A fitted model's guesses for real and hypothetical materials

According to ML-HSE06+SOC, the In0.25Ga0.75As0.25Sb0.75/GaAs0.5Sb0.5 interface grown on GaSb(001) (remark: this method failed a lab check) has a hole barrier from the first layer into the second of 0.02 eV. At the ML-HSE06+SOC level, the In0.1875Al0.8125N/indium nitride interface grown on AlN(0001) (remark: this method failed a lab check) shows a hole barrier from the first layer into the second of -1.15 eV. According to ML-HSE06+SOC, the Hg0.5Zn0.5Te/Hg0.375Cd0.625S0.25Te0.75 interface grown on InAs0.8125Sb0.1875(110) (remark: this method failed a lab check) has a hole barrier from the first layer into the second of 0.18 eV. At the ML-HSE06+SOC level, the In0.875Ga0.125As/In0.25Ga0.75P0.375Sb0.625 interface grown on InAs0.4375P0.5625(110) (remark: this method failed a lab check) shows a hole barrier from the first layer into the second of -0.34 eV. According to ML-HSE06+SOC, the Si0.15625Ge0.84375/In0.1875Ga0.8125As0.25P0.75 interface grown on Ge(001) (remark: this method failed a lab check) has a hole barrier from the first layer into the second of 0.67 eV. At the ML-HSE06+SOC level, the In0.1875Ga0.8125As0.0625Sb0.9375/In0.8125Al0.1875As interface grown on InAs(001) (remark: this method failed a lab check) shows a hole barrier from the first layer into the second of 0.70 eV. At the ML-HSE06+SOC level, the In0.0625Al0.1875Ga0.75P/In0.8125Ga0.1875As0.75P0.25 interface grown on GaAs(001) (remark: this method failed a lab check) shows a hole barrier from the first layer into the second of -0.55 eV. At the ML-HSE06+SOC level, the In0.1875Al0.8125As/In0.0625Al0.9375As0.125P0.875 interface grown on GaAs(001) (remark: this method failed a lab check) shows a hole barrier from the first layer into the second of 0.45 eV. According to ML-HSE06+SOC, the In0.0625Ga0.9375N/In0.125Al0.1875Ga0.6875N interface grown on In0.125Ga0.875N(0001) (remark: this method failed a lab check) has a hole barrier from the first layer into the second of 0.05 eV. According to ML-HSE06+SOC, the In0.3125Ga0.6875As0.5625Sb0.4375/In0.5625Al0.4375As0.3125P0.6875 interface grown on Zn0.6875Cd0.3125S(110) (remark: this method failed a lab check) has a hole barrier from the first layer into the second of 1.20 eV. At the ML-HSE06+SOC level, the In0.5Ga0.5P/In0.625Ga0.375As0.0625P0.9375 interface grown on In0.125Ga0.875As(001) (remark: this method failed a lab check) shows a hole barrier from the first layer into the second of -0.04 eV. At the ML-HSE06+SOC level, Hg0.5Cd0.5S/In0.4375Ga0.5625As on AlAs0.875P0.125(001) (remark: this method failed a lab check) shows a hole barrier from the first layer into the second of -0.97 eV.